Estimated by a model fitted to DFT

Crystal & Theory & Remark & Interfacial work of separation [J/m2] \\
\hline
TaTe$_2$(20$\bar{1}$) [C2/m] deposited on K$_2$Te(111) [Fm$\bar{3}$m] & surrogate r²SCAN+rVV10 & this method failed a lab check: work of separation & 0.32 \\